Predictions of a model fitted to DFT for real and hypothetical materials (not calculations):

Within ML-DFT-r2SCAN, H6Ir2O7 [C2/m] is found to have a bulk modulus of 77 GPa.
Within ML-r2SCAN+rVV10, La2Sc8Fe2Bi3 [Pnma] is found to have a plasma frequency of 1.28 eV.